ML-r²SCAN+rVV10 with HSE06 band edges gives TiN(001) on ZrO2(001) (baddeleyite type) an n-type SBH of 0.87 eV.
ML-hybrid DFT (HSE06) predicts that KLaSe4Si [#4] has an ε∞ of 4.84.
ML-r²SCAN+rVV10 predicts that a (211)-oriented BiLiSe2 surface [#227] has an ionization potential of 5.07 eV.
ML-DFT (r2SCAN) gives Cl8O8SeTe3 [#31] an ε∞ of 3.62.
ML-DFT (r2SCAN) predicts that Pd2Ga on BP(110) has an interface energy E_int of 1.77 J/m2.
ML-HSE06+SOC predicts that the GaSb/Hg0.0625Cd0.9375Se0.875Te0.125 heterojunction, pseudomorphic on In0.625Al0.375As(001) (remark: this method failed a lab check) has an electron barrier from the first layer into the second layer of -0.89 eV.
ML-DFT (r2SCAN) gives the (010) surface of YCo2NiMg2 [Cmmm] a work function φ of 3.38 eV.
ML-DFT (r2SCAN) predicts that amorphous Si96Ni4 oxynitride with 23% N (remark: a learned potential made the glass) has a predicted band gap including tail states of 3.23 eV.
ML-r²SCAN+rVV10 with HSE06 band edges gives an AlN(11-20)/hexagonal ZnS(10-10) [4H polytype] junction a hole barrier from the film into the substrate of -0.90 eV.
ML-r²SCAN+rVV10 gives ZrSi2(010) grown on Nb5B6(010) (remark: this method failed a lab check) a work of interfacial separation of 4.94 J/m2.
ML-DFT (r2SCAN) gives a (101)-oriented Cu2La2O5S2Sr3 surface [#139] (from the bulk band edges) an ionization potential of 3.20 eV.
ML-r²SCAN+rVV10 predicts that 1L ZrNCl supported on Ag(100) has an unrelaxed work of adhesion of 0.44 J/m2.
ML-DFT (r2SCAN) predicts that BiC2Th2 [#15] has a predicted band gap of 0.00 eV.
ML-r²SCAN+D3 predicts that amorphous Ge20Ga11Si12Se57 (remark: a learned potential made the glass) has a formation energy per atom of -0.32 eV per atom.
ML-DFT (r2SCAN) gives AgHfRbSe3 [#63] a hole effective mass mp* of 0.49 m_0.
ML-DFT (r2SCAN) gives the (0001) surface of Ca2Sc2O5 [P-3m1] a γ_surf of 0.32 J/m2.
ML-r²SCAN+rVV10 predicts that C8H5N4NaO4 [P-1] (at 300 K) has an isotopically pure lattice thermal conductivity of 1.54 W/(m·K).
ML-r²SCAN+rVV10 predicts that TiSe(10-10) grown on Mo2N(001) (remark: this method failed a lab check) has a work of interfacial separation of 1.88 J/m2.
an ML model of a dielectric-dependent hybrid+SOC predicts that the β-Ga2O3/β-In0.5Al0.5GaO3 heterojunction, pseudomorphic on β-Al0.5In0.5GaO3(−201) (remark: this method failed a lab check) has a hole barrier from the first layer into the second layer of -0.28 eV.
ML-r²SCAN+rVV10 predicts that a-Bi–Al–O–N (36.4 at.% Bi, 10.3 at.% Al, 20.3 at.% O and 33.1 at.% N) (remark: a learned potential made the glass) has a formation energy per atom of -0.82 eV per atom.
ML-r²SCAN+rVV10 with HSE06 band edges predicts that Se vacancy in MgGa2TeSe3 [P1] (in the growth that favours it most) (remark: further charges may be stable) has an energy of defect formation with the Fermi level at the gap centre of 1.88 eV.
ML-HSE06+SOC predicts that the In0.8125Ga0.1875As0.5P0.5/Ga0.1875In0.8125P heterojunction, pseudomorphic on MgSe(110) (remark: this method failed a lab check) has an electron barrier from the first layer into the second layer of 0.16 eV.
ML-hybrid DFT (HSE06) gives the (001) surface of Cs5Zn2InAg12Te3O8 [C2/m] (from the bulk band edges) an ionization potential of 3.07 eV.
ML-DFT (r2SCAN) gives MnSnTa [#62] (remark: without LO-TO splitting) an ω_max(Γ) of 263 cm⁻¹.
ML-r²SCAN+rVV10 gives W(110) on monoclinic tungsten trioxide-type WO3(−101) (remark: this method failed a lab check) a work of separation (WoS) of 1.60 J/m2.
ML-DFT (r2SCAN) gives Ca6Pa3Sn2Y9 [#12] a plasma energy of 1.27 eV.
ML-r²SCAN+rVV10 predicts that Cr(110) on rock salt-type ZrN(110) (remark: this method failed a lab check) has a work of separation (WoS) of 3.64 J/m2.
ML-r²SCAN+rVV10 predicts that a (11-20)-oriented BiF6Sc surface [#148] has a γ_surf of 0.44 J/m2.
ML-HSE06+SOC predicts that the Ge/Si0.125Ge0.78125Sn0.09375 heterojunction, pseudomorphic on Ge(001) (remark: this method failed a lab check) has an electron barrier from the first layer into the second layer of 0.01 eV.
ML-DFT (r2SCAN) predicts that In4Ag20Sn3Au4 [P31m] has a predicted band gap of 0.00 eV.
ML-r²SCAN+rVV10 gives a-SiAsTeSe (atomic ratio Si:As:Te:Se = 15:19:11:55) (remark: a learned potential made the glass) an E of 13.6 GPa.
ML-DFT (r2SCAN) gives the neutral Cr vacancy in Ca2Cr7KPd2 [#166] (at the Cr-rich extreme) a formation enthalpy of 0.81 eV.